Output of a DFT surrogate for possibly hypothetical materials (not calculations):

## MoGa$_2$MnO$_8$ [Pnma, orthorhombic]
ML-r2SCAN+U results
B$_0$: 165 GPa